* glassy Ga-As (49 at.% As, balance Ga): ML-r²SCAN+D3 (remark: a learned potential made the glass) estimated gap without tail states 1.68 eV
* glassy aluminum titanium magnesium silicon oxide (Ti/(Al+Ti+Mg+Si) = 0.24, Mg/(Al+Ti+Mg+Si) = 0.24, Si/(Al+Ti+Mg+Si) = 0.14): ML-HSE06 (remark: a learned potential made the glass) estimated gap with tail states 4.53 eV